Machine-learning estimates, not calculations

{"formula": "bulk hexagonal BN", "case": "1NN complex of an interstitial Ni atom with one Li atom in an interstitial position", "xc": "ML-predicted HSE06", "E_B (neutral) [eV]": 1.65}
{"formula": "bixbyite In2O3", "case": "Zn at a site normally held by In adjacent to S at a site normally held by O", "xc": "ML-estimated HSE06", "complex binding energy with E_F at mid-gap [eV]": 1.95}
{"formula": "wurtzite AlN", "case": "substitutional O on the N site directly beside P substituting for N", "xc": "surrogate HSE06", "binding energy (positive if they attract) (between neutral defects) [eV]": 0.44}
{"formula": "wurtzite GaN", "case": "C_N substitution next to a Ta atom occupying a Ga site", "xc": "ML-HSE06", "binding energy (positive if they attract) (Fermi level at the valence band's top) [eV]": 0.3}
{"formula": "α-quartz SiO2", "case": "B_Si-Zn_Si pair", "xc": "ML-predicted HSE06", "reaction energy gain for B_Si(-1) + Zn_Si(-2) → B_Si–Zn_Si(-3) [eV]": -1.76}
{"formula": "germanium", "case": "nearest-neighbor pair of Sn in place of one Ge atom and substitutional O on the Ge sublattice", "xc": "estimated HSE06", "defect-pair binding energy for O_Ge(-2) + Sn_Ge(0) → O_Ge–Sn_Ge(-2) [eV]": 0.59}
{"formula": "silicon", "case": "Ag_Si-S_Si pair", "xc": "ML-predicted HSE06", "defect-pair binding energy for Ag_Si(0) + S_Si(+1) → Ag_Si–S_Si(+1) [eV]": 1.94}
{"formula": "zinc-blende GaAs", "case": "Cl on As's site next to Si on Ga's site", "xc": "ML-predicted HSE06", "charge-neutral pair binding energy [eV]": 0.43}
{"formula": "CaF2", "sg": "Fm-3m", "case": "single Ga atom replacing Ca next to the Mg_Ca substitutional defect", "xc": "surrogate HSE06", "stabilization energy of the pair in Ga_Ca(-1) + Mg_Ca(0) → Ga_Ca–Mg_Ca(-1) [eV]": 0.26}
{"formula": "bulk 2H-MoS2", "case": "complex of substitutional Na on the Mo sublattice and an O atom occupying a S site", "xc": "ML-predicted HSE06", "binding energy (positive if they attract) (Fermi level at mid-gap) [eV]": 0.98}
{"formula": "orthorhombic Si2N2O", "case": "Se at a N site beside Na at a Si site", "xc": "ML-predicted HSE06", "complex binding energy, Na_Si(-3) + Se_N(+1) → Na_Si–Se_N(-2) [eV]": 2.99}
{"formula": "monoclinic HfO2", "sg": "P21/c", "case": "In on Hf's site next to P on Hf's site", "xc": "surrogate HSE06", "energy released by the reaction In_Hf(+1) + P_Hf(+1) → In_Hf–P_Hf(+2) [eV]": 0.49}
{"formula": "zinc-blende InP", "case": "nearest-neighbor pair of an extra, interstitial chromium atom and a zirconium atom occupying an indium site", "xc": "surrogate HSE06", "equilibrium binding energy at the valence band's top [eV]": -0.54}
{"formula": "bixbyite Y2O3", "case": "N_O-Ni_i pair", "xc": "estimated HSE06", "complex binding energy for total charge +5 [eV]": -1.24}
{"formula": "crystalline InGaZnO4, with Ga and Zn ordered in rows", "case": "Hf on Ga's site next to Si on O's site", "xc": "ML-predicted HSE06", "fixed-charge binding energy for Hf_Ga(+1) + Si_O(-1) → Hf_Ga–Si_O(0) [eV]": 0.47}
{"formula": "rutile SnO2", "case": "complex of silver substituting for tin and a Na_i interstitial", "xc": "ML-HSE06", "binding energy for all-neutral constituents [eV]": 2.71}
{"formula": "monoclinic ZrO2", "case": "nearest-neighbor pair of the O vacancy and Ga substituting for O", "xc": "ML-HSE06", "binding energy (positive if they attract) (Fermi level at mid-gap) [eV]": 0.72}
{"formula": "β-Ga2O3", "case": "Sn_Ga-C_i complex", "xc": "ML-predicted HSE06", "binding energy of the complex formed via Sn_Ga(+1) + C_i(+2) → Sn_Ga–C_i(+3) [eV]": -0.79}
{"formula": "α-Al2O3", "case": "potassium at an aluminum site paired with an extra, interstitial cobalt atom", "xc": "surrogate HSE06", "stabilization energy of the pair in K_Al(-1) + Co_i(+2) → K_Al–Co_i(+1) [eV]": 2.31}
{"formula": "β-Si3N4", "case": "nearest-neighbour configuration of a vacancy left by a missing N atom and the Re-on-Si substitution", "xc": "surrogate HSE06", "neutral binding energy [eV]": 3.09}
{"formula": "rutile GeO2", "case": "Li on Ge's site next to interstitial K", "xc": "ML-estimated HSE06", "association energy for Li_Ge(-3) + K_i(+1) → Li_Ge–K_i(-2) [eV]": 1.99}
{"formula": "SiGe, ordered as zinc blende (the real alloy is random)", "case": "N_Ge-Sb_Si complex", "xc": "estimated HSE06", "E_B (neutral) [eV]": 1.61}
{"formula": "4H-SiC", "case": "nearest-neighbour configuration of Nb substituting for C and B occupying one Si site", "xc": "surrogate HSE06", "binding energy (positive if they attract) (B_Si(-1) + Nb_C(+1) → B_Si–Nb_C(0)) [eV]": 1.94}
{"formula": "cuprite Cu2O", "case": "Cd on Cu's site next to Fe on Cu's site", "xc": "surrogate HSE06", "binding energy (positive if they attract) (Fermi level at mid-gap) [eV]": 0.06}
{"formula": "zinc-blende GaP", "case": "complex of Be on the Ga sublattice and Re substituting for Ga at nearest-neighbour separation", "xc": "ML-HSE06", "Fermi-level-dependent binding energy at the conduction band's bottom [eV]": -0.3}
{"formula": "wurtzite BeO", "case": "nearest-neighbour configuration of a single B atom replacing Be and B substituting for Be", "xc": "ML-predicted HSE06", "equilibrium binding energy at the conduction band's bottom [eV]": -3.25}
{"formula": "C", "sg": "Fd-3m", "case": "complex of substitutional Mg on the C sublattice and Sc at a C site", "xc": "ML-estimated HSE06", "binding energy (positive if they attract) (Mg_C(0) + Sc_C(0) → Mg_C–Sc_C(0)) [eV]": 6.42}
{"formula": "rock-salt MgO", "case": "Cu atom occupying a Mg site paired with a Co_i interstitial", "xc": "estimated HSE06", "charge-conserving binding energy for Cu_Mg(0) + Co_i(+2) → Cu_Mg–Co_i(+2) [eV]": 0.6}
{"formula": "bulk 2H-WS2", "case": "Zn-on-W substitution in the first coordination shell of the H_i defect", "xc": "surrogate HSE06", "binding energy when E_F lies at the valence band's top [eV]": 0.9}
{"formula": "zinc-blende GaSb", "case": "P on Ga's site next to P on Sb's site", "xc": "ML-predicted HSE06", "binding energy (Fermi level at the valence band's top) [eV]": -0.09}
{"formula": "2H-WSe2", "case": "Al substituting for W immediately neighbouring the Ti-on-W substitution", "xc": "ML-predicted HSE06", "pair binding energy (Al_W(-1) + Ti_W(0) → Al_W–Ti_W(-1)) [eV]": 0.25}
{"formula": "α-SnO", "sg": "P4/nmm", "case": "Zr_Sn substitutional defect paired with a vacancy on the Sn sublattice at nearest-neighbour distance", "xc": "ML-predicted HSE06", "binding energy (positive if they attract) (Fermi level at the conduction band's bottom) [eV]": 0.1}